Estimated by a model fitted to DFT

formula, symmetry, system, method, remark, result
4H-SiC, -, vanadium replacing C complexed with antisite C on the Si sublattice, ML-predicted HSE06 hybrid DFT, -, association energy for (C_{Si}–vanadium_{C})⁺² formed from C_{Si}⁰ + vanadium_{C}⁺² (positive if bound) 2.04 eV
HfZrO4, Pc, "Cu_i interstitial next to interstitial O, an ordered alloy", ML-predicted HSE06, -, binding energy of the complex formed via Cu_i(+2) + O_i(-2) → Cu_i–O_i(0) 1.05 eV
alpha-Al2O3, R-3c, nearest-neighbor pair of Nb replacing an Al atom and F in place of one O atom, ML-HSE06, shallow levels aren't counted, ε(+2/+1) measured down from the conduction band edge 3.71 eV
HfSiO4, -, "Ar atom at an interstitial site, q = 0, zircon-type", ML-estimated r2SCAN, -, migration barrier 0.17 eV
alpha-quartz SiO2, P3221, Ca_Si-N_i pair, ML-predicted HSE06, shallow levels aren't counted, ε(-1/-2) referenced to the valence band edge 5.49 eV
GaAs, -, "-1 state of F_As + V_As complex, zinc-blende", ML-predicted r2SCAN, -, migration barrier 2.32 eV
zinc-blende ZnTe, -, one P atom in place of a host Te atom and the Li-on-Zn substitution on neighbouring sites, ML-predicted HSE06, shallow levels aren't counted, energy of the -1/-2 transition above the valence band top 0.2 eV
zinc-blende AlAs, -, one Cr atom in an interstitial position with the Ca-on-Al substitution as its nearest neighbour, surrogate HSE06, -, complex binding energy with E_F at the conduction band's bottom 0.25 eV
GaSb, F-43m, "vacancy-mediated tungsten diffusion, zinc-blende, on Ga's site, paired with a vacancy of Ga, charge -1", ML-predicted r2SCAN, -, migration barrier 1.78 eV
polar orthorhombic HfO2, -, interstitial C atoms carrying total charge +2, estimated HSE06, -, rate-limiting migration barrier 1.14 eV
tetragonal SrTiO3, -, first-neighbour pair formed by a single In atom replacing Sr and a single H interstitial, surrogate HSE06, shallow levels aren't counted, thermodynamic +2/+1 level above the valence band 3.36 eV
InP, F-43m, "W migration by the vacancy mechanism, zinc-blende, on In's site, paired with a vacancy of In, charge 0", surrogate r2SCAN, -, migration barrier 2.16 eV
GaN, P63mc, "migration of interstitial Cr, wurtzite, charge +1", ML-predicted r2SCAN, -, migration enthalpy 1.42 eV
rutile GeO2, P42/mnm, nearest-neighbor pair of Si in place of one Ge atom and Cu on the Ge site, ML-estimated HSE06, -, binding energy (positive if they attract) (Cu_Ge(-1) + Si_Ge(0) → Cu_Ge–Si_Ge(-1)) 0.31 eV
diamond-cubic Ge, Fd-3m, "Al on Ge's site next to interstitial vanadium (V, which isn't a vacancy)", ML-hybrid DFT (HSE06), -, pair binding energy for Al_Ge′ + vanadiumᵢ•• -> (Al_Ge–vanadiumᵢ)• (positive if bound) 0.85 eV
orthorhombic YF3, -, mobile interstitial Be with charge +2, ML-predicted HSE06, -, migration barrier 0.86 eV
In2O3, Ia-3, "interstitial Ge [0], bixbyite", estimated r2SCAN, -, migration energy 1.08 eV
β-Ga2O3, -, nearest-neighbor pair of an O interstitial and substitutional N on the O sublattice, ML-estimated HSE06, shallow levels aren't counted, +3/+2 level below the conduction band minimum 2.95 eV
beta-Si3N4, -, 1NN complex of a vacancy left by a missing N atom with a single Si vacancy, ML-predicted HSE06, shallow levels aren't counted, +2/+1 charge-state transition energy above the VBM 0.53 eV
cubic Y2O3, Ia-3, Zn substituting for Y adjacent to one Li atom in place of a host Y atom, ML-HSE06, -, binding energy (positive if they attract) (Li_Y(0) + Zn_Y(-1) → Li_Y–Zn_Y(-1)) 1.05 eV
monoclinic ZrO2, P21/c, single H interstitial directly beside substitutional Ba on the Zr site, ML-HSE06, -, binding energy (Fermi level at the host's own trapped hole's level) 0.09 eV
hexagonal BN, -, complex of an Ag atom occupying a B site and Lu replacing a B atom, ML-estimated HSE06, -, binding energy with the Fermi level at the conduction band's bottom 0.47 eV
α-BeO, -, Si_Be-Y_Be pair, ML-predicted HSE06, -, energy gain upon Si_Be(-2) + Y_Be(-1) → Si_Be–Y_Be(-3) 2.11 eV
YOF, R-3m, "interstitial Sb atom in charge state +3, rhombohedral", ML-estimated r2SCAN, -, rate-limiting migration barrier 1.8 eV
CaF2, -, "Si on Ca moving with a neighbouring V_Ca carrying total charge 0, fluorite-type", surrogate r2SCAN, -, activation energy for migration 1.99 eV
wurtzite AlN, P63mc, La on Al's site next to interstitial Al, surrogate HSE06, shallow levels aren't counted, ε(+3/+1) − E_V 3.67 eV
zinc-blende GaP, -, interstitial F in the first coordination shell of a single W atom replacing Ga, ML-predicted HSE06, shallow levels aren't counted, E(0/-1) − E_VBM 1.8 eV
wurtzite ZnO, -, nearest-neighbor pair of interstitial K and N replacing an O atom, ML-predicted HSE06, -, neutral-state association energy 1.82 eV
C, Fd-3m, S occupying one C site and interstitial Cr side by side, surrogate HSE06, shallow levels aren't counted, transition level for +3/+2 relative to the VBM 0.39 eV
c-Si, -, interstitial F beside interstitial Cr, surrogate HSE06, -, binding energy (positive if they attract) (Fermi level at the conduction band's bottom) 1.05 eV
Si2N2O, Cmc21, one C atom in place of a host O atom and Cd at a site normally held by Si side by side, ML-estimated HSE06, shallow levels aren't counted, position of the -3/-4 level above the VBM 4.93 eV
"SiGe, ordered as zinc blende (the real alloy is random)", -, nearest-neighbour configuration of an empty Si lattice site and a single N atom replacing Ge, ML-estimated HSE06, -, binding energy of the -1 complex 1.72 eV